Surrogate-model predictions

1. α-Al2O3 [#167], substitutional gallium on the aluminum site complexed with substitutional nitrogen on the oxygen site: surrogate hybrid DFT (HSE06) (remark: shallow levels aren't counted) ε(+1/0) − Ev 1.34 eV
2. 4H-SiC [#186], substitutional phosphorus on the silicon site complexed with chromium in an interstitial position: estimated hybrid DFT (HSE06) (remark: shallow levels aren't counted) ε(+3/+2) − Ev 0.31 eV
3. ferroelectric orthorhombic HfO2, substitutional sulfur on the oxygen site complexed with substitutional titanium on the hafnium site: ML-predicted hybrid DFT (HSE06) (remark: shallow levels aren't counted) ε(+6/+4) − Ev 0.93 eV